Estimates, from a fitted model

Columns: ML-estimated band-gap energy [electronvolts]; ML-estimated formation enthalpy per atom [eV/at.]; ML-estimated bulk modulus [GPa]; ML-estimated linear thermal expansion coefficient [10⁻⁶ K⁻¹]; ML-estimated atomic volume [Å³]
Cd3Bi2(SeCl4)2 2.90 -1.0 29 22.2 26.3
Rb2ZnI2Br2 4.45 -1.5 11 36.1 39.6
SrLa2Pb3O10 2.25 -2.2 140 11.0 14.87
Cs2Ga4Re2SnS12 2.39 -0.9 27 13.5 25.8
Mn2PI 2.14 -0.56 35 15.5 23.7
Al0.01Ba2Ga0.99S5Y 3.14 -2.0 50 12.4 25.8
Cu2AsBrO4 (P21/m) 2.40 -1.0 49 13.0 14.62
Ba2.7Sr0.3Si5O13 6.65 -3.3 66 10.8 15.23